Y3CuV in Cmcm, No. 63 was studied in ML-DFT-r2SCAN, where its elastic modulus c12 equals 36 GPa.

La6RhCu2Pd in R3, No. 146 was studied in ML-DFT-r2SCAN, where its elastic modulus c12 equals 33 GPa.

Zr8AuSe4S3 in R-3m, No. 166 was studied in ML-DFT-r2SCAN, where its elastic modulus c12 equals 76 GPa.

TaB2IrRhW3 in P2_1/m, No. 11 was studied in ML-DFT-r2SCAN, where its elastic modulus c12 equals 229 GPa.

Au2Bi in C2/m was studied in ML-DFT-r2SCAN, where its elastic modulus c12 equals 80 GPa.

Within ML-DFT-r2SCAN, TiMn2In5 in I4/mmm, No. 139 is found to have an elastic modulus c12 of 41 GPa.

Within ML-DFT-r2SCAN, Co2Pt in P-3m1, No. 164 is found to have an elastic modulus c12 of 154 GPa.

Within ML-DFT-r2SCAN, K2P2S6 in P2_1/m, No. 11 is found to have an elastic modulus c12 of 6 GPa.

Within ML-DFT-r2SCAN, Ba4RhCa3 in Pmn21 is found to have an elastic modulus c12 of 7 GPa.

Within ML-DFT-r2SCAN, ScAu9Sn2 in P4/mmm, No. 123 is found to have an elastic modulus c12 of 117 GPa.

NdAuGa3 in I4mm was studied in ML-DFT-r2SCAN, where its elastic modulus c12 equals 59 GPa.

TbCuTl in P6_3mc, No. 186 was studied in ML-DFT-r2SCAN, where its elastic modulus c12 equals 57 GPa.

Y6Mg5Pd in Cmmm, No. 65 was studied in ML-DFT-r2SCAN, where its elastic modulus c12 equals 13 GPa.

BaAl4Cr4Ge2C2 in R3m, No. 160 was studied in ML-DFT-r2SCAN, where its elastic modulus c12 equals 42 GPa.

Ba3Rh7P2 in R-3m, No. 166 was studied in ML-DFT-r2SCAN, where its elastic modulus c12 equals 77 GPa.

Within ML-r2SCAN+rVV10, Sn2PoSe3S in Pmmn, No. 59 is found to have an elastic modulus c12 of 23 GPa.